Output of a DFT surrogate (not calculations):

BaCr2AsO10 in C2, #5 / ML-r2SCAN / maximum phonon frequency 1065 cm-1
Ga9Sb7Se9 in P3, #143 / ML-r²SCAN+rVV10 / maximum phonon frequency 284 cm-1
La7Sb14Mo5Pt3Rh14 in P-3m1, #164 / ML-r2SCAN / maximum phonon frequency 250 cm-1
Ba2Ga4Te4Pd9 in Fm-3m, #225 / ML-r2SCAN / maximum phonon frequency 217 cm-1